Machine-learning estimates, not calculations

Si, substitutional vanadium dopant complexed with a substitutional In dopant
functional: surrogate HSE06
binding energy Eb for (In_Si–vanadium_Si) (q = 0) formed from In_Si (q = -1) + vanadium_Si (q = +1) (> 0 is attractive): 1.03 eV

ZnSe, O_i–Ta_Zn pair
functional: estimated HSE06
remark: shallow levels aren't counted
(+1/0) thermodynamic transition level below the conduction band edge: 0.2 eV